A fitted model's guesses (not calculations)

Calculations on BiVO₄(010) (C2/c) with a Nb₂Se₉(010) (P1̄) overlayer with ML-r2SCAN+rVV10 with HSE06 band edges yield an E_v(Nb₂Se₉) - E_v(BiVO₄) of 1.89 eV.

With ML-r2SCAN+rVV10 with HSE06 band edges, we obtain for SrBi₂O₄(100) (C2/m) with an AgAlTe₂(101) (I4̄2d) overlayer an E_v(AgAlTe₂) - E_v(SrBi₂O₄) of 1.39 eV.

With ML-r2SCAN+rVV10 with HSE06 band edges, we obtain for ZrSiO₄(110) (I4₁/amd) with a TlI(010) (Cmcm) overlayer an E_v(TlI) - E_v(ZrSiO₄) of 3.73 eV.

With ML-r2SCAN+rVV10 with HSE06 band edges, we obtain for Si(110) (Fd3̄m) with a NaBr(100) (Fm3̄m) overlayer, fit 3 an E_v(NaBr) - E_v(Si) of -2.65 eV.

Calculations on Cu₂CdGeS₄(010) (Pmn2₁) with an AlGaN₂(100) (Pmc2₁) [wurtzite (11-20)] overlayer with ML-r2SCAN+rVV10 with HSE06 band edges yield an E_v(AlGaN₂) - E_v(Cu₂CdGeS₄) of -1.08 eV.

Calculations on TiP₂S₆(100) (Fdd2) with a MgS(100) (Fm3̄m) overlayer with ML-r2SCAN+rVV10 with HSE06 band edges yield an E_v(MgS) - E_v(TiP₂S₆) of 0.91 eV.

Calculations on SrNb₂O₆(101) (P2₁/c) with an InN(101̄0) (P6₃mc) overlayer with ML-r2SCAN+rVV10 with HSE06 band edges yield an E_v(InN) - E_v(SrNb₂O₆) of 2.25 eV.

With ML-r2SCAN+rVV10 with HSE06 band edges, we obtain for RbSmS₂(0001) (R3̄m) with a CaIn₂P₂(101̄0) (P6₃/mmc) overlayer (remark: 4f levels left out) an E_v(CaIn₂P₂) - E_v(RbSmS₂) of 1.70 eV.